# ML estimates for materials that may not exist

[ML-r²SCAN and r²SCAN+rVV10] Ba6PdSe5 in #12: ionic permittivity = 7.7
[ML-DFT-r2SCAN] BaGe2Sr3 in #11: ionic permittivity = 14.2
[ML-r²SCAN and r²SCAN+rVV10] Rb2NaTaO4 in Fddd: ionic permittivity = 4.8
[ML-r²SCAN+U and HSE06] rubidium zinc fluoride in #221: ionic permittivity = 5.3